ZnS1−xSex (x = 0.875)/InxGa1−xAs (x = 0.3125) interface, pseudomorphic on GaAs(110) | ML-HSE06 with spin–orbit coupling (remark: this method failed a lab check) | electron barrier from the first layer into the second: -0.30 eV
a-Ca0.7Mg0.3O | ML-r2SCAN+rVV10 (remark: a learned potential made the glass) | Young's modulus: 79 GPa
magnesium indium oxide Mg2InO4 [P21/m, no. 11] | ML-HSE06 hybrid DFT | electronic permittivity: 3.56
Bi2 O5 Te2 [Pc, no. 7] | ML-r2SCAN meta-GGA | energy of formation: -1.05 eV per atom